Estimated by a model fitted to DFT

Calculations on HfIr3(110) (Pm-3m)/CsCl(110) (Pm-3m) with ML-estimated r²SCAN+rVV10 (remark: this method failed a lab check: work of separation) yield an ideal work of separation (W_sep) of 1.2 J/m2. With ML-estimated r²SCAN+rVV10, we obtain for ThN(111) (Fm-3m)/KBr(100) (Fm-3m) (remark: this method failed a lab check: work of separation) an ideal work of separation (W_sep) of 0.3 J/m2. Calculations on Ca(100) (Fm-3m)/Ba2PdF6(100) (Cmce) with ML-estimated r²SCAN+rVV10 (remark: this method failed a lab check: work of separation) yield an ideal work of separation (W_sep) of 2.9 J/m2. With ML-estimated r²SCAN+rVV10, we obtain for K(100) (Im-3m)/HfIr3(100) (Pm-3m) an ideal work of separation (W_sep) of 1.6 J/m2. With ML-estimated r²SCAN+rVV10, we obtain for HfN(100) (Fm-3m)/Th(100) (Fm-3m) an ideal work of separation (W_sep) of 2.2 J/m2. With ML-estimated r²SCAN+rVV10, we obtain for NbIr(100) (P4/mmm)/Bi2GeTe4(0001) (R-3m) (remark: this method failed a lab check: work of separation) an ideal work of separation (W_sep) of 2 J/m2. Calculations on SrAg5(0001) (P6/mmm)/As(0001) (R-3m) with ML-estimated r²SCAN+rVV10 yield an ideal work of separation (W_sep) of 1 J/m2. Calculations on SrZrO3(010) (Pnma)/MgO(100) (Fm-3m) with ML-estimated r²SCAN+rVV10 yield an ideal work of separation (W_sep) of 2 J/m2. With ML-estimated r²SCAN+rVV10, we obtain for LaOF(100) (P4/nmm)/ZnCl2(110) (Pna21) an ideal work of separation (W_sep) of 0.4 J/m2. With ML-estimated r²SCAN+rVV10, we obtain for MgGeAs2(110) (I-42d)/CdSnP2(110) (I-42d) an ideal work of separation (W_sep) of 1.5 J/m2. With ML-estimated r²SCAN+rVV10, we obtain for Pnma TiB(210) on P212121 BeO2H2(001) (remark: this method failed a lab check: work of separation) an ideal work of separation (W_sep) of 1.5 J/m2. Calculations on Hf3Al3C5(0001) (P63/mmc)/Si2N2O(010) (Cmc21) with ML-estimated r²SCAN+rVV10 (remark: this method failed a lab check: work of separation) yield an ideal work of separation (W_sep) of 2.7 J/m2. With ML-estimated r²SCAN+rVV10, we obtain for P63/mcm Zr5Ge3(10-10) on Pm-3m NbRh3(110) an ideal work of separation (W_sep) of 4.8 J/m2. With ML-estimated r²SCAN+rVV10, we obtain for P63/mmc PtSn(10-10) on Pnma IrSi(010) an ideal work of separation (W_sep) of 2.2 J/m2. Calculations on Ta2C(0001) (P-3m1)/TaTe2(20-1) (C2/m) with ML-estimated r²SCAN+rVV10 yield an ideal work of separation (W_sep) of 1.8 J/m2. Calculations on Na(111) (Im-3m)/PtAl(111) (P213) with ML-estimated r²SCAN+rVV10 yield an ideal work of separation (W_sep) of 1.7 J/m2.